The following values are all machine-learning estimates of the named functional's results, rather than calculations or measurements. Some random noise has been added.

For a substitutional Ag impurity at the Ga site next to a substitutional Cl impurity at the As site in cubic GaAs, the estimated HSE06 pairing energy (isolated defects minus complex) for neutral pair from neutral constituents is 2.5 eV.
The pair binding energy (energy of the isolated neutral defects minus that of the neutral pair) that estimated HSE06 assigns to single-layer WS₂ with Be on the W sublattice sitting right next to the Co adatom is 4.1 eV.
Applied to a vacancy of As next to Bi on Al's site in zinc-blende AlAs (F-43m), estimated HSE06 gives the complex binding energy (> 0 is attractive) for neutral pair from neutral constituents as about 2.1 eV.
Estimated HSE06 predicts the association energy for neutral defects (energy cost of separating the pair) for a phosphorus-for-tellurium substitution adjacent to a nitrogen-for-tellurium substitution in cadmium telluride (CdTe) to be -0.1 eV.
With exchange and correlation described by estimated HSE06, the association energy (neutral pair from neutral constituents, > 0 is attractive) for a vacancy of Zn next to interstitial Mo in ZnTe (F-43m) is about 3.45 eV.
The estimated HSE06 prediction for the binding energy Eb (positive = bound) for neutral pair from neutral constituents of S on N's site next to interstitial Ti in wurtzite AlN (P63mc) is 0.0 eV.
Density functional theory with estimated HSE06 puts the complex binding energy (positive means attraction) for neutral pair from neutral constituents for Nb in an interstitial position adjacent to Mg at the Si position in 3C-SiC at 3.7 eV.
We consider interstitial C next to interstitial H in 3C-SiC (F-43m), for which the estimated HSE06 binding energy (positive if they attract) (between neutral defects) is 2.6 eV.
For a system consisting of In on Si's site next to In on Si's site in HfSiO4 (I41/amd), the estimated HSE06 Eb for neutral defects (positive if bound) is 0.2 eV.
Applied to the F_O–V_Sc complex in cubic Sc2O3 (Ia-3, no. 206), estimated HSE06 gives the binding energy (positive if they attract) (between neutral defects) as 4.8 eV.
In the estimated HSE06 description of a substitutional zirconium impurity at the gallium site paired with a substitutional lithium impurity at the gallium site in zinc blende gallium monophosphide (F-43m), the association energy for neutral pair from neutral constituents (isolated defects minus complex) is about 2.4 eV.
